Calculated results with some random noise added

approximate HSE06 gives the C_O-V_O complex in Hf0.5Zr0.5O2 in hafnia's polar orthorhombic form, with Hf and Zr in alternate (001) planes (remark: the host may rearrange around C_O–v_O(+8); C_O–v_O(+8) may not be converged; the host may rearrange around C_O(+6); C_O(+6) may not be converged) a binding energy when E_F lies at the host's own trapped hole's level of -0.29 eV. approximate r2SCAN predicts that interstitial Ca in charge state +2 in α-quartz SiO2 has a migration barrier (along [0 0 1]) of 0.17 eV. approximate HSE06 predicts that the Be_Al-Ca_Al pair in wurtzite AlN (remark: the host may rearrange around Be_Al–Ca_Al(+1)) has a pair binding energy (Be_Al(0) + Ca_Al(+1) → Be_Al–Ca_Al(+1)) of 1.16 eV. approximate HSE06 predicts that an yttrium atom occupying a lanthanum site in hexagonal La2O3 (remark: a level of Y_La(-1) may be missing) has a position of the 0/-1 level above the VBM of 5.38 eV. approximate HSE06 predicts that the F_O-La_Hf complex in polar orthorhombic HfO2 has a binding energy (positive if they attract) (F_O(+1) + La_Hf(-1) → F_O–La_Hf(0)) of 0.49 eV. approximate HSE06 gives N occupying one O site paired with the Al vacancy at nearest-neighbour distance in θ-Al2O3 (remark: N_O–v_Al can rearrange into a lower defect) an energy lowering upon pairing, N_O(0) + v_Al(-2) → N_O–v_Al(-2) of 1.15 eV. approximate HSE06 predicts that a complex of an O atom occupying a N site and the N vacancy in wurtzite GaN has a pair binding energy at total charge 0 of 0.78 eV. approximate HSE06 predicts that the first-neighbour pair formed by the Ti_Si substitutional defect and substitutional Mg on the Si site in 4H-SiC has a binding energy in the neutral charge state of -0.16 eV.